ML estimates for possibly hypothetical materials (not first-principles results):

| compound | functional | remark | result |
|---|---|---|---|
| In0.3125Al0.6875As0.625P0.375/In0.125Ga0.875P on GaAs(110) | ML-HSE06 + spin-orbit coupling | this method failed a lab check | conduction band offset of In$_{0.125}$Ga$_{0.875}$P with respect to In$_{0.3125}$Al$_{0.6875}$As$_{0.625}$P$_{0.375}$ 0.1 eV |
| Si0.03125Ge0.96875/In on Si(001) | ML-HSE06 + spin-orbit coupling | this method failed a lab check | conduction band offset of In with respect to Si$_{0.03125}$Ge$_{0.96875}$ -0.3 eV |
| AlN/In$_{0.125}$Al$_{0.75}$Ga$_{0.125}$N interface on a (10−10) GaN substrate | ML-HSE06 + spin-orbit coupling | this method failed a lab check | conduction band offset of In$_{0.125}$Al$_{0.75}$Ga$_{0.125}$N with respect to AlN -0.8 eV |
| CdTe/Hg$_{0.1875}$Cd$_{0.8125}$Se interface on a (001) CdTe substrate | ML-HSE06 + spin-orbit coupling | this method failed a lab check | conduction band offset of Hg$_{0.1875}$Cd$_{0.8125}$Se with respect to CdTe -0.9 eV |